Rough figures, taken from calculations and perturbed at random.

The approximate r2SCAN+rVV10 with HSE06 band edges value of the valence band discontinuity ΔEv (positive if higher in LaN) for cubic LaN (100) on tetragonal SnO (001) is about 0.17 eV.
Result for the 2D heterostructure PbO/SiH, approximate r2SCAN+rVV10 with HSE06 band edges level, conduction band discontinuity ΔEc (positive if higher in PbO): 0.83 eV.
Next is P diffusing interstitially in θ-Al2O3 (q=-1) (remark: The lowest form's or the saddle's largest moves, in the smaller cell and then in HSE06, add up to over 0.8 Å, so HSE06's value is less sure), where approximate HSE06 puts the migration energy along [0 1 0] at 0.95 eV.
According to approximate r2SCAN+rVV10 with HSE06 band edges, the Ec − EF at the interface for Cmmm Ta5B6(010) on C2/c LuNbO4(010) (remark: this method failed a lab check: a barrier's change between two metals on one substrate) equals 1.3 eV.
Method: approximate r2SCAN; property: energy change on moving the impurity from the interior of GaAs to the interior of In0.25Ga0.75As; structure: Fe substituting for Ga or In at the In0.25Ga0.75As/GaAs(001) interface (impurity sheet density 1.56×10¹⁴ cm⁻²); value: -0.12 eV.
With the approximate r2SCAN+rVV10 with HSE06 band edges functional, the conduction band discontinuity ΔEc (positive if higher in InOBr) for InOBr on GaS works out to about -0.7 eV.
